formula  space group  case  method  work function [eV]
Y₁₀Zr₅Ge₃N₁₀ (101̄4)  R3̄m, No. 166  -  ML-r2SCAN meta-GGA  2.80
BaPdAs2  Pnma  (010) surface  ML-r2SCAN meta-GGA  3.58
Sr9Mg4Ag3  P6/m  (10-10) surface  ML-r2SCAN meta-GGA  2.71
LaYB₁₀Rh (100)  Pbcn, No. 60  -  ML-r2SCAN meta-GGA  3.90
Rh3Zn5  Cmmm  (111) surface  ML-r2SCAN meta-GGA  4.36
ZrTa3  Cmmm  (201) surface  ML-r2SCAN meta-GGA  4.10
hafnium (Hf)  P6₃/mmc, No. 194  (202̄1) face  ML-r²SCAN+rVV10  3.82
Hf₅Fe₃ intermetallic  P6₃/mcm, No. 193  (101̄1) face  ML-r2SCAN meta-GGA  3.65